Surrogate-model predictions

Q: What does ML-predicted r2SCAN+rVV10 give for HfH<sub>2</sub> (112) (I4/mmm) on ScAlN<sub>2</sub> (110) (Pmc2<sub>1</sub>) [wurtzite (10-10)] (remark: this method failed a lab check: work of separation)?
A: The ideal work of separation (W<sub>sep</sub>) is 3.01 J/m^2.

Q: What does ML-predicted r2SCAN+rVV10 give for NdZn (111) (Pm-3m) on VIr<sub>3</sub> (111) (Pm-3m)?
A: The ideal work of separation (W<sub>sep</sub>) is 3.67 J/m^2.

Task: estimate the ML-predicted r2SCAN+rVV10 result for I41/amd Sn(110) on Pn-3m Cu2O(110) (remark: this method failed a lab check: work of separation).
Answer: ideal work of separation (W<sub>sep</sub>) 1.63 J/m^2

Task: estimate the ML-predicted r2SCAN+rVV10 result for YGe<sub>3</sub> (021) (Cmcm) on V<sub>2</sub>AlC (0001) (P6<sub>3</sub>/mmc).
Answer: ideal work of separation (W<sub>sep</sub>) 3.74 J/m^2

Q: What does ML-predicted r2SCAN+rVV10 give for ScPd<sub>3</sub> (100) (Pm-3m) on B<sub>13</sub>C<sub>2</sub> (0001) (R-3m)?
A: The ideal work of separation (W<sub>sep</sub>) is 3.75 J/m^2.

Task: estimate the ML-predicted r2SCAN+rVV10 result for Ba<sub>2</sub>ZnN<sub>2</sub> (110) (I4/mmm) on TiCoSb (110) (F-43m).
Answer: ideal work of separation (W<sub>sep</sub>) 1.73 J/m^2

Q: What does ML-predicted r2SCAN+rVV10 give for LaPt<sub>2</sub> (110) (Fd-3m) on TaC (100) (Fm-3m)?
A: The ideal work of separation (W<sub>sep</sub>) is 2.46 J/m^2.

Task: estimate the ML-predicted r2SCAN+rVV10 result for the Ce (111)/molybdenum disilicide-type MoSi<sub>2</sub> (110) interface (remark: this method has passed no lab check, and failed one on pairs that react).
Answer: separation work 2.93 J/m^2

Task: estimate the ML-predicted r2SCAN+rVV10 result for the Pt (111)/CrB-type TaB (111) interface (remark: this method has passed no lab check, and failed one on pairs that react).
Answer: separation work 4.97 J/m^2

Task: estimate the ML-predicted r2SCAN+rVV10 result for Sb (01-15) (R-3m) on GaSe (0001) (P-6m2) (remark: this method failed a lab check: work of separation).
Answer: ideal work of separation (W<sub>sep</sub>) 0.18 J/m^2

Task: estimate the ML-predicted r2SCAN+rVV10 result for Cr<sub>3</sub>C (011) (Pnma) on La<sub>2</sub>O<sub>2</sub>S (01-11) (P-3m1) (remark: this method failed a lab check: work of separation).
Answer: ideal work of separation (W<sub>sep</sub>) 1.77 J/m^2

Q: What does ML-predicted r2SCAN+rVV10 give for Fm-3m Pb(110) on F-43m GaAs(110) (remark: this method failed a lab check: work of separation)?
A: The ideal work of separation (W<sub>sep</sub>) is 0.68 J/m^2.

Task: estimate the ML-predicted r2SCAN+rVV10 result for TaN (100) (Fm-3m) on La (111) (Fm-3m).
Answer: ideal work of separation (W<sub>sep</sub>) 2.46 J/m^2

Task: estimate the ML-predicted r2SCAN+rVV10 result for TiRe (100) (Pm-3m) on AlB<sub>2</sub> (10-12) (P6/mmm).
Answer: ideal work of separation (W<sub>sep</sub>) 6.26 J/m^2

Task: estimate the ML-predicted r2SCAN+rVV10 result for Cu (100) (Fm-3m) on Ti<sub>2</sub>GaN (0001) (P6<sub>3</sub>/mmc).
Answer: ideal work of separation (W<sub>sep</sub>) 4.53 J/m^2

Q: What does ML-predicted r2SCAN+rVV10 give for the Co (0001)/C40-type VSi<sub>2</sub> (0001) interface (remark: this method has passed no lab check, and failed one on pairs that react)?
A: The separation work is 4.43 J/m^2.

Task: estimate the ML-predicted r2SCAN+rVV10 result for IrGe (001) (Pnma) on WC (10-10) (P-6m2).
Answer: ideal work of separation (W<sub>sep</sub>) 3.12 J/m^2

Task: estimate the ML-predicted r2SCAN+rVV10 result for the Ir (001)/zircon-type YVO<sub>4</sub> (110) interface (remark: this method failed a lab check: a work of adhesion's change between two substrates).
Answer: separation work 1.31 J/m^2

Task: estimate the ML-predicted r2SCAN+rVV10 result for Y<sub>4</sub>C<sub>5</sub> (010) (Pbam) on TbNiSb (110) (F-43m) (remark: this method failed a lab check: work of separation).
Answer: ideal work of separation (W<sub>sep</sub>) 2.33 J/m^2

Task: estimate the ML-predicted r2SCAN+rVV10 result for BaTe<sub>2</sub> (100) (I4/mcm) on GeSb<sub>2</sub>Te<sub>4</sub> (0001) (R-3m).
Answer: ideal work of separation (W<sub>sep</sub>) 0.4 J/m^2

Q: What does ML-predicted r2SCAN+rVV10 give for P6222 NbGe2(10-10) on R-3m SrCN2(11-20) (remark: this method failed a lab check: work of separation)?
A: The ideal work of separation (W<sub>sep</sub>) is 1.03 J/m^2.

Task: estimate the ML-predicted r2SCAN+rVV10 result for Zr<sub>5</sub>Te<sub>4</sub> (100) (I4/m) on TmTl (110) (Pm-3m).
Answer: ideal work of separation (W<sub>sep</sub>) 1.25 J/m^2

Task: estimate the ML-predicted r2SCAN+rVV10 result for ScGe (010) (Cmcm) on Zr<sub>3</sub>O (10-11) (R-3c).
Answer: ideal work of separation (W<sub>sep</sub>) 2.34 J/m^2

Task: estimate the ML-predicted r2SCAN+rVV10 result for YPt<sub>3</sub> (111) (Pm-3m) on ZnWO<sub>4</sub> (110) (P2/c) (remark: this method failed a lab check: work of separation).
Answer: ideal work of separation (W<sub>sep</sub>) 1.73 J/m^2